Within ML-r²SCAN+rVV10 with HSE06 band edges, 1L BiOI on a Td-WTe2 electrode (remark: this method failed a lab check) is found to have an n-type Schottky barrier height of -0.10 eV.

tetragonal P9Co (I-4, tetragonal) (temperature: 300) was studied in ML-r²SCAN, where its isotopically pure average lattice thermal conductivity at 300 K (r2SCAN, BTE) equals 25.0 W/(m·K).

triclinic C5H7N3OSe2 (P-1, triclinic) was studied in ML-r²SCAN+rVV10, where its bulk modulus K equals 13.9 GPa.

orthorhombic LiCaN (lithium calcium nitride) (Pnma, orthorhombic) was studied in ML-r²SCAN, where its formation energy per atom equals -0.78 eV atom⁻¹.

Within ML-r²SCAN+rVV10, monoclinic NiOsBr6 (nickel osmium bromide) (C2/m, monoclinic) is found to have an electron effective mass of 4.6 m0.

melt-quenched amorphous 68.4WO3-31.6Bi2O3 (mol%) was studied in ML-r²SCAN (remark: a learned potential made the glass), where its static k value equals 18.4.

amorphous Nd0.8Zr0.2O0.97N0.42 on GaN was studied in ML-r²SCAN with hybrid band edges (remark: a learned potential made the glass; this method failed a lab check; 4f levels left out), where its ΔEc (Nd0.8Zr0.2O0.97N0.42 relative to GaN) equals 0.82 eV.

Within ML-r²SCAN+rVV10 with HSE06 band edges, the point defect P_In in tetragonal CuInSiTe4 (I-4, tetragonal) (at the allowed chemical potentials that minimize its formation energy) (remark: further charges may be stable) is found to have a defect formation enthalpy with the Fermi energy at midgap of 1.40 eV.

Within ML-HSE, Ca2NbMoO6 (P-1) is found to have an estimated band gap of 1.63 eV.

melt-quenched amorphous As34Ge22Sb7Se37 was studied in ML-r²SCAN+rVV10 (remark: a learned potential made the glass), where its energy of formation from the elements equals -0.04 eV atom⁻¹.

the TaN(10-10) [P-6m2]/rhombohedral MgPSe3(0001) interface was studied in ML-r²SCAN+rVV10 (remark: this method failed a lab check), where its work of separation (WoS) equals 0.29 J/m^2.

Within ML-r²SCAN, rhombohedral CsAl3(MoO4)2(OH)6 (R-3m, rhombohedral) is found to have a valence-band hole effective mass of 3.5 m0.